Machine-learning estimates, not calculations

With ML-predicted r2SCAN+rVV10, we obtain for Pbcn V2C(010) covered by P2_13 PtAl(110) a separation work of 3.7 J m-2. Calculations on C2/c LaNbO4(110) on Pbca ZnSb(001) with ML-predicted r2SCAN+rVV10 yield a separation work of 0.4 J m-2. With ML-predicted r2SCAN+rVV10, we obtain for I4/mcm CoSn2(110) on F-43m InSb(111)A (remark: this method failed a lab check: work of separation) a separation work of 1.5 J m-2. With ML-predicted r2SCAN+rVV10, we obtain for Fm-3m K2PtCl6(111) covered by I4/mmm In(110) (remark: this method failed a lab check: work of separation) a separation work of 0.4 J m-2. Calculations on Pm-3m SrHg(110) covered by Fm-3m NbN(100) with ML-predicted r2SCAN+rVV10 yield a separation work of 1.3 J m-2. With ML-predicted r2SCAN+rVV10, we obtain for Cmcm SrSn(010) on I-42d CuBS2(110) (remark: this method failed a lab check: work of separation) a separation work of 0.8 J m-2. With ML-predicted r2SCAN+rVV10, we obtain for P4/nmm SrHCl(001) covered by Cmcm V2B3(010) (remark: this method failed a lab check: work of separation) a separation work of 0.9 J m-2. With ML-predicted r2SCAN+rVV10, we obtain for I4/mcm Mo5Ge3(101) on Fddd RuAl2(001) (remark: this method failed a lab check: work of separation) a separation work of 3.1 J m-2. With ML-predicted r2SCAN+rVV10, we obtain for Fm-3m Xe(100) covered by Fm-3m Pd(111) (remark: this method failed a lab check: work of separation) a separation work of 0.3 J m-2. With ML-predicted r2SCAN+rVV10, we obtain for I-42d CuAlS2(110) covered by P6_3mc GaN(11-20) a separation work of 0.7 J m-2. With ML-predicted r2SCAN+rVV10, we obtain for Pnma NiSi(001) covered by P6_3/mmc PtSn(10-10) a separation work of 2.2 J m-2. Calculations on Pnma NiGe(001) on P42/mnm SnO2(100) with ML-predicted r2SCAN+rVV10 (remark: this method failed a lab check: work of separation) yield a separation work of 1.3 J m-2.